{"formula": "triclinic MgCdFe6H2O12", "sg": "P-1, No. 2", "case": "T/K = 300", "xc": "ML-r2SCAN+U", "lattice thermal diffusivity [mm²/s]": 1.90}